Estimated by a model fitted to DFT

crystal, functional, remark, result
K(110)/WO2(100) (tugarinovite structure) interface, ML-predicted r2SCAN+rVV10, "this method has passed no lab check, and failed one on pairs that react", work of separation (WoS) 0.8 J m⁻²
MgAu(110)/CuBS2(101), ML-predicted r2SCAN+rVV10, this method failed a lab check: work of separation, work of interfacial separation 1.4 J m⁻²
PrHg(110)/SrO2(001), ML-predicted r2SCAN+rVV10, this method failed a lab check: work of separation, work of interfacial separation 2.9 J m⁻²
Hf3Ge2(111)/Pr2O2S(01-11), ML-predicted r2SCAN+rVV10, this method failed a lab check: work of separation, work of interfacial separation 1.5 J m⁻²
LaRu2(100)/SrSb2O6(10-12), ML-predicted r2SCAN+rVV10, this method failed a lab check: work of separation, work of interfacial separation 2.9 J m⁻²
Pd2B(110)/NbPd3(101), ML-predicted r2SCAN+rVV10, -, work of interfacial separation 3.8 J m⁻²
InI(010)/InNbO4(11-1), ML-predicted r2SCAN+rVV10, -, work of interfacial separation 0.5 J m⁻²
Hf(0001)/Ni3C(10-14), ML-predicted r2SCAN+rVV10, -, work of interfacial separation 4.8 J m⁻²
LaCuOS(001)/HgF2(110), ML-predicted r2SCAN+rVV10, -, work of interfacial separation 1.1 J m⁻²
Cd(0001)/V3B4(001), ML-predicted r2SCAN+rVV10, -, work of interfacial separation 2.4 J m⁻²
ScB2(10-11)/GdGaO3(100), ML-predicted r2SCAN+rVV10, this method failed a lab check: work of separation, work of interfacial separation 2.1 J m⁻²
LaGa2(10-11)/Sr(0001), ML-predicted r2SCAN+rVV10, -, work of interfacial separation 1.4 J m⁻²
LaPt2(111)/Ir2P(100), ML-predicted r2SCAN+rVV10, -, work of interfacial separation 4.3 J m⁻²
P3221 SiO2(10-11) on P3121 GeO2(10-11), ML-predicted r2SCAN+rVV10, -, work of interfacial separation 3.4 J m⁻²
Cr3C2(001)/Cu2O(110), ML-predicted r2SCAN+rVV10, this method failed a lab check: work of separation, work of interfacial separation 2.7 J m⁻²
Sn(100)/Mo(100), ML-predicted r2SCAN+rVV10, -, work of interfacial separation 3.8 J m⁻²